Sn₂Mn₂O₅ (Pc), (211)-oriented surface / ML-r2SCAN+U+rVV10 / ionization potential (IP) 4.83 eV
MgAl4SiAs6 (I-42d), (110) surface / ML-r2SCAN+rVV10 / ionization potential (IP) 5.58 eV
Cu₂Ta₆Si₃O₂₂ (R3c), (112̄3)-oriented surface / ML-r2SCAN+U / ionization potential (IP) 6.12 eV
Mg₃As₂ (magnesium arsenide) (I4₁/acd), (112)-oriented surface / ML-r2SCAN / ionization potential (IP) 4.49 eV